Surrogate-model predictions

1. film of hexagonal NiAs(10$\bar{1}$0) on rhombohedral InBO$_3$(10$\bar{1}$1): ML-r2SCAN+rVV10 (remark: this method failed a lab check: work of separation) work of separation 0.69 J/m²
2. film of cubic LaBi(100) on cubic HoHg(100): ML-r2SCAN+rVV10 work of separation 1.64 J/m²